A fitted model's guesses for known or invented materials:

K2CaCdP2 (#26) | ML-r2SCAN+rVV10 shifted to the HSE06 gap | energy at which direct absorption first reaches 10 per micrometre 2.59 eV
ordered In0.5Ga0.5Fe6H (#115) | ML-DFT-r2SCAN | single-crystal elastic constant C11 202 GPa